Machine-learning estimates, not calculations

Calculations on α-Ta(110) deposited on orthorhombic NiGe(001) with ML-predicted r²SCAN+rVV10 yield a work of separation W<sub>sep</sub> of 3.74 J m⁻².
Calculations on hexagonal MnSb(10-11) deposited on orthorhombic Nb<sub>2</sub>B<sub>3</sub>(010) with ML-predicted r²SCAN+rVV10 yield a work of separation W<sub>sep</sub> of 3.1 J m⁻².
Calculations on tetragonal MnF<sub>2</sub>(101) deposited on orthorhombic RuGa<sub>2</sub>(010) with ML-predicted r²SCAN+rVV10 yield a work of separation W<sub>sep</sub> of 0.79 J m⁻².
With ML-predicted r²SCAN+rVV10, we obtain for L21 Co<sub>2</sub>MnAl(111) deposited on tetragonal TlInSe<sub>2</sub>(100) (remark: this method failed a lab check: work of separation) a work of separation W<sub>sep</sub> of 1.81 J m⁻².
Calculations on cubic LuS(100) deposited on cubic CeO<sub>2</sub>(110) with ML-predicted r²SCAN+rVV10 (remark: this method failed a lab check: work of separation) yield a work of separation W<sub>sep</sub> of 2.8 J m⁻².
Calculations on monoclinic BiSe<sub>2</sub>(10-1) deposited on rhombohedral NaYS<sub>2</sub>(10-11) with ML-predicted r²SCAN+rVV10 yield a work of separation W<sub>sep</sub> of 0.94 J m⁻².
Calculations on Pmmn RuB2(001) on P-3m1 AgScSe2(10-12) with ML-predicted r²SCAN+rVV10 (remark: this method failed a lab check: work of separation) yield a work of separation W<sub>sep</sub> of 2.11 J m⁻².
Calculations on B2 ErMg(110) deposited on orthorhombic CuTe(001) with ML-predicted r²SCAN+rVV10 yield a work of separation W<sub>sep</sub> of 1.79 J m⁻².